Machine-learning estimates, not calculations

| Compound | Theory | Remark | Interface separation energy [J/m^2] |
|---|---|---|---|
| monoclinic niobium ditelluride (10-1) deposited on orthorhombic As2SO6(001) | surrogate r²SCAN+rVV10 | this method failed a lab check: work of separation | 0.2 |
| fcc rhodium(111) deposited on tetragonal copper dialuminide (101) | surrogate r²SCAN+rVV10 | - | 4.46 |
| L21 Co2MnGe(110) deposited on tetragonal tin(101) | surrogate r²SCAN+rVV10 | - | 2.31 |
| hexagonal tungsten carbide (11-20) deposited on titanium dioxide (101) (I41/amd) | surrogate r²SCAN+rVV10 | this method failed a lab check: work of separation | 2.22 |